crystal & space group & case & functional & remark & result \\
\hline
monolayer α-In2Se3 (octahedral In down) on Zn(10-10) & - & - & ML-r2SCAN+rVV10 with HSE06 band edges & this method failed a lab check & Φ$_{Bn}$ -0.49 eV \\
amorphous Ti37P11Ba29Se23 & - & - & ML-DFT-r2SCAN & a learned potential made the glass & static k value 15.9 \\
NbCr3Ga3Fe3B14 & I4mm & (100) surface & ML-DFT-r2SCAN & - & γ$_{surf}$ 2.08 J m-2 \\
Bi$_3$O$_4$I & P2/c, No. 13 & - & ML-DFT-r2SCAN & - & shear modulus μ 19.4 GPa \\
Sn2MoPIr9Pt6 & Immm & - & ML-DFT-r2SCAN & - & ħω_p 3.60 eV \\
amorphous Ni64P36 oxynitride with 19% N & - & - & ML-r2SCAN+rVV10 & a learned potential made the glass & energy of formation from the elements -1.77 eV/atom \\
InGa4Sn2BiSe11 & Cmc21 & at 300 K & ML-r2SCAN+rVV10 & - & isotopically pure κ$_{ph}$ 0.70 W/m-K \\
MnCo$_9$Al$_2$ & P4/mmm, No. 123 & - & ML-DFT-r2SCAN & - & formation energy -0.14 eV/atom \\
monolayer WSSe (S side down) on Td-WTe2 & - & - & ML-r2SCAN+rVV10 with HSE06 band edges & this method failed a lab check & Φ$_{Bn}$ 0.59 eV \\
AgAuGa$_2$Te$_4$ & I$\bar{4}$, No. 82 & - & ML-DFT-HSE06 & - & estimated VBM–CBM gap 0.74 eV \\
TaNbAg$_{15}$P$_3$S$_{20}$ & P$\bar{4}$2m, No. 111 & - & ML-r2SCAN+rVV10 & - & formation energy -0.32 eV/atom \\
Ta(110) bonded to B-type pentoxide-structured Nb$_2$O$_5$(100) & - & - & ML-r2SCAN+rVV10 with HSE06 band edges & - & Φ$_{Bn}$ 0.40 eV \\
Au(001) bonded to rhombohedral trifluoride-structured AlF$_3$(10$\bar{1}$0) & - & - & ML-r2SCAN+rVV10 with HSE06 band edges & - & Φ$_{Bn}$ 2.76 eV \\
Cu3Au(111) on PdSi(011) (MnP structure) & - & - & ML-r2SCAN+rVV10 & this method failed a lab check & ideal work of separation 2.64 J m-2 \\
SrHfO3/La0.5Bi0.5ScO3 on SrHf0.5Sn0.5O3(001) & - & - & an ML model of a dielectric-dependent hybrid with spin–orbit coupling & this method failed a lab check & valence-band offset (SrHfO$_3$ minus La$_{0.5}$Bi$_{0.5}$ScO$_3$) -1.21 eV \\
R-3m Bi3Se4(0001) on P63/mmc Mg3BN3(10-12) & - & - & ML-r2SCAN+rVV10 with HSE06 band edges & this method failed a lab check & Φ$_{Bn}$ 1.12 eV \\